Estimates, from a fitted model

# ML-estimated fundamental gap [eV]; ML-estimated thermal conductivity [W/(cm K)]; ML-estimated Debye temperature [K]; ML-estimated heat of formation [eV/atom]
AgAlP2S6 (R3, no. 146) 2.88 0.018 250 -0.57
SrReH6.75F2.25 5.23 0.015 277 -1.07
calcium strontium manganese oxide Ca0.97Sr0.03MnO3 1.49 0.032 631 -2.58
rubidium lanthanum copper selenide RbLa2CuSe4 1.80 0.011 208 -1.78
Sb2Se2.97O0.03 1.13 0.009 175 -0.26
Ce0.005VBi0.995O4 2.52 0.021 303 -1.96
tin molybdenum oxide Sn2MoO5 (C2/m, no. 12) 2.17 0.030 280 -1.79
barium strontium sulfide Ba0.15Sr0.85S 4.02 0.041 304 -2.45